Machine-learning estimates for materials that may not exist (not simulated directly).

Ho3AlB7 (Cmcm, orthorhombic) by ML-r2SCAN meta-GGA → ε2 at 633 nm 13
Ba6Ag5Pt (P4/ncc, tetragonal) by ML-r2SCAN meta-GGA → ε2 at 633 nm 7